Surrogate-model predictions

{"compound": "diamond cubic Si", "space_group": "Fd-3m", "system": "Pt on Si's site next to interstitial Cu", "method": "surrogate HSE06", "pairing energy (energy cost of separating the pair) for (Pt(Si)-Cu(i))^{×} from Pt(Si)′ + Cu(i)^{•} [eV]": 0.85}
{"compound": "MgO", "space_group": "Fm-3m", "system": "Fe migration by the interstitial mechanism, rock-salt, charge +1", "method": "ML-r2SCAN", "migration barrier [eV]": 0.29}
{"compound": "rhombohedral LaAlO3", "space_group": "R-3c", "system": "F on O's site next to Sb on Al's site", "method": "ML-estimated HSE06", "remark": "shallow levels aren't counted", "E_CBM - E(+3/+1) [eV]": 1.88}
{"compound": "wurtzite aluminum nitride", "system": "yttrium atom occupying an aluminum lattice site paired with a phosphorus atom occupying an aluminum lattice site", "method": "ML-estimated HSE06", "remark": "shallow levels aren't counted", "E(0/-2) - E_VBM [eV]": 4.87}
{"compound": "monoclinic HZO", "space_group": "No. 7", "system": "zinc atom occupying a zirconium lattice site paired with a beryllium atom occupying a zirconium lattice site, ordered alloy", "method": "surrogate HSE06", "pairing energy (energy cost of separating the pair) for (Be(Zr)-Zn(Zr))′′ from Be(Zr)′ + Zn(Zr)′ [eV]": 1.05}
{"compound": "rutile germanium dioxide", "space_group": "No. 136", "system": "manganese interstitial defect paired with an arsenic atom occupying a germanium lattice site", "method": "surrogate HSE06", "remark": "shallow levels aren't counted", "acceptor ionization energy (0/-1) [eV]": 3.62}
{"compound": "hexagonal beryllium oxide", "space_group": "No. 186", "system": "diffusion of interstitial germanium, wurtzite, net charge 0", "method": "estimated HSE06", "migration barrier [eV]": 1.01}
{"compound": "InP", "space_group": "F-43m", "system": "Al migration by the vacancy mechanism, zinc-blende, on In's site, paired with a vacancy of In, charge -3", "method": "ML-r2SCAN", "migration barrier [eV]": 2.2}
{"compound": "hexagonal tungsten disulfide", "space_group": "No. 194", "system": "diffusion of interstitial copper, bulk 2H, net charge 0", "method": "ML-estimated HSE06", "migration barrier [eV]": 0.56}
{"compound": "wurtzite gallium nitride", "space_group": "No. 186", "system": "fluorine interstitial defect paired with a vacant nitrogen site", "method": "ML-estimated HSE06", "pairing energy (energy cost of separating the pair) for (Va(N)-F(i))^{×} from Va(N)^{•} + F(i)′ [eV]": 1.72}
{"compound": "monoclinic ZrO2", "space_group": "P21/c", "system": "Ba on Zr's site next to Sc on Zr's site", "method": "ML-estimated HSE06", "remark": "shallow levels aren't counted", "E_CBM - E(0/-1) [eV]": 4.3}
{"compound": "monoclinic hafnium oxide", "system": "manganese atom occupying a hafnium lattice site paired with a beryllium atom occupying a hafnium lattice site", "method": "ML-predicted HSE06", "remark": "shallow levels aren't counted", "E(+2/+1) - E_VBM [eV]": 0.4}
{"compound": "orthorhombic yttrium fluoride", "space_group": "No. 62", "system": "diffusion of interstitial chromium, orthorhombic, singly positive", "method": "surrogate r2SCAN", "migration barrier [eV]": 1.33}
{"compound": "β-Ga2O3", "space_group": "C2/m", "system": "Ba on Ga's site next to Ti on Ga's site", "method": "ML-predicted HSE06", "pairing energy (energy cost of separating the pair) for (Ba(Ga)-Ti(Ga))^{•} from Ba(Ga)^{×} + Ti(Ga)^{•} [eV]": 0.42}
{"compound": "4H-silicon carbide", "system": "potassium interstitial defect paired with a vacant silicon site", "method": "ML-HSE06", "pairing energy (energy cost of separating the pair) for neutral defects [eV]": 3.84}
{"compound": "zinc-blende gallium arsenide", "space_group": "No. 216", "system": "potassium interstitial defect paired with a boron atom occupying a gallium lattice site", "method": "ML-predicted HSE06", "pairing energy (energy cost of separating the pair) for p-type limit, EF = Ev [eV]": -0.06}